These calculated values have been blurred a little, so none is exact.

Within approximate r2SCAN, the (0/+) donor level above the valence band for the As_Si–As_Si complex in silicon comes to about 0.2 eV.
The predicted (-/0) acceptor level above the valence band for the La_Hf–v_O complex in monoclinic HZO (Pc, no. 7, ordered alloy phase), using approximate HSE06, is about 4.04 eV.
For reference, the approximate HSE06 (3+/4+) transition level above the valence band for N on O's site next to interstitial F in monoclinic ZrO2 (P21/c) (remark: N_O–F_i(+4) can rearrange into a lower defect; the host may rearrange around N_O–F_i(+4); N_O–F_i(+3) can rearrange into a lower defect; the host may rearrange around N_O–F_i(+3); N_O–F_i can rearrange into a lower defect) is about 0.6 eV.
In this work, the (3-/2-) triple acceptor level above the valence band for the Ca_Al–v_Al complex in aluminum nitride (remark: Ca_Al–v_Al can rearrange into a lower defect) at the approximate r2SCAN level is 1.8 eV.
The approximate HSE06 functional places the (-/0) acceptor level above the valence band for the F_O–Ti_Zr complex in baddeleyite (zirconia) at 4.7 eV.
Approximate r2SCAN | the v_N–H_i complex in β-silicon nitride (remark: v_N–H_i(-4) may not be converged; at or just beyond a band edge in HSE06) | (4-/3-) transition level above the valence band | 5.2 eV
Modelling the Hf_Al–S_N complex in aluminum nitride (remark: at or just beyond a band edge in HSE06) with approximate r2SCAN, one finds that the (-/0) acceptor level above the valence band is about 4.40 eV.
Modelling the N_O–v_O complex in rutile germanium dioxide (P4_2/mnm, no. 136) (remark: N_O–v_O(+4) may not be converged) with approximate PBE0, one finds that the (2+/4+) transition level above the valence band is about 0.6 eV.
Property: (0/2+) transition level above the valence band; system: the Si_Al–Si_Al complex in aluminum arsenide; approximate r2SCAN value: 1.51 eV.
With exchange and correlation described by approximate HSE06, the (-/0) acceptor level above the valence band for the Ti_Zr–v_O complex in monoclinic zirconia is 4.4 eV.
Method: approximate PBE0; property: (+/2+) double donor level above the valence band; structure: the F_O–Ga_Zr complex in monoclinic zirconia (P2_1/c, no. 14) (remark: the host may rearrange around F_O–Ga_Zr(+2)); value: 0.78 eV.
Property: (+/2+) double donor level above the valence band; system: the v_La–v_O complex in A-type lanthanum oxide (remark: the host may rearrange around v_La–v_O(+2); a lower state of v_La–v_O(+2) may be missing; the host may rearrange around v_La–v_O(+1)); approximate HSE06 value: 0.75 eV.
